* orthorhombic Ba3P4(010)/tetragonal MgF2(100) heterointerface: ML-r2SCAN+rVV10 with HSE06 band edges VBM of Ba3P4 relative to MgF2 6.92 eV
* Ba3Ca2O5 (space group P4), O vacancy: ML-DD-RSH-CAM (remark: further charges may be stable) (+/0) charge transition level above the VBM 4.49 eV
* bilayer BaPSe3: ML-r2SCAN+rVV10 (remark: this method failed a lab check) interfacial work of separation 0.252 J/m2
* film of Pt(111) on rock salt-type ZrC(110): ML-r2SCAN+rVV10 (remark: this method failed a lab check) ideal work of separation (W_sep) 4.75 J/m2
* ReB2 on 6H-SiC(000-1): ML-r2SCAN with HSE06 band edges (remark: this method failed a lab check) Schottky barrier to the conduction band 0.87 eV
* rhombohedral InF3 (space group No. 167), (01-12) facet: ML-r2SCAN+U ionization energy 9.66 eV
* tetragonal Ca3MgO4 (space group No. 123), (101) facet, from the bulk band edges: ML-HSE06 ionization energy 5.06 eV
* AlAs/GaAsSb (6.25% Sb) heterojunction (substrate: GaAs(110)): ML-HSE06+SOC (remark: this method failed a lab check) CBM of GaAs0.9375Sb0.0625 relative to AlAs -0.10 eV